Neural-network predictions for known or invented materials (not calculations).

Calculations on a dilute Al solute in Nb in Im-3m with ML-r²SCAN yield a dissolution energy from the elemental solute of -0.75 eV.
With ML-r²SCAN, we obtain for a dilute Nb solute in Zr in P63/mmc a dissolution energy from the elemental solute of 0.69 eV.
Calculations on a dilute Mg solute in Hf in P63/mmc with ML-r²SCAN yield a dissolution energy from the elemental solute of 0.38 eV.
With ML-r²SCAN, we obtain for a dilute Ag solute in Al in Fm-3m a dissolution energy from the elemental solute of 0.21 eV.
With ML-r²SCAN, we obtain for P in dilute solid solution in Ag a dissolution energy from the elemental solute of 0.77 eV.
With ML-r²SCAN, we obtain for Co in dilute solid solution in fcc Sr a dissolution energy from the elemental solute of 1.45 eV.
With ML-r²SCAN, we obtain for Ru in dilute solid solution in W a dissolution energy from the elemental solute of 0.86 eV.
With ML-r2SCAN+rVV10, we obtain for Sn in dilute solid solution in rhombohedral Pd in R-3m, no. 166 a dissolution energy from the elemental solute of -1.91 eV.
Calculations on Y in dilute solid solution in A15 Cr with ML-r²SCAN yield a dissolution energy from the elemental solute of 3.79 eV.
Calculations on Ba in dilute solid solution in Ni with ML-r²SCAN yield a dissolution energy from the elemental solute of 5.00 eV.